At the ML-r²SCAN level, amorphous tellurium silicon germanium oxide (Si/(Te+Si+Ge) = 0.25, Ge/(Te+Si+Ge) = 0.2) (remark: a learned potential made the glass) shows a static dielectric constant of 12.

At the ML-r²SCAN level, a-Hf0.5Si0.43In0.07Ox (remark: a learned potential made the glass) shows a static dielectric constant of 10.

At the ML-r²SCAN level, amorphous H40Ta17N35C8 at 2.007 g/cm³ (remark: a learned potential made the glass) shows a static dielectric constant of 11.

According to ML-r²SCAN, amorphous Ti75Ni25 oxide (remark: a learned potential made the glass) has a static dielectric constant of 28.

According to ML-r²SCAN, a-Ag–Ge–Te–Se (3 at.% Ag, 2 at.% Ge, 39 at.% Te and 56 at.% Se) (remark: a learned potential made the glass) has a static dielectric constant of 23.

According to ML-r²SCAN, a-In0.49Al0.3W0.13Zn0.08Ox (remark: a learned potential made the glass) has a static dielectric constant of 14.

According to ML-r²SCAN, a-Hf0.67Ta0.23Sr0.1Ox (remark: a learned potential made the glass) has a static dielectric constant of 18.

According to ML-r²SCAN, amorphous P55Al40Fe5 oxide (remark: a learned potential made the glass) has a static dielectric constant of 5.1.

According to ML-r²SCAN, a-Bi0.62Te0.28Hf0.06Si0.04Ox (remark: a learned potential made the glass) has a static dielectric constant of 25.

According to ML-r²SCAN, Hf–C metallic glass (74 at.% Hf and 26 at.% C, density 2.298 g/cm³) (remark: a learned potential made the glass) has a static dielectric constant of 17.

At the ML-r²SCAN level, a-La-Y-O-N (cation ratio La:Y = 50:50, N/(N+O) = 0.4) (remark: a learned potential made the glass) shows a static dielectric constant of 25.

At the ML-r²SCAN level, a-Y-Si-Hf-La-O-N (cation ratio Y:Si:Hf:La = 31:24:24:21, N/(N+O) = 0.19) (remark: a learned potential made the glass) shows a static dielectric constant of 18.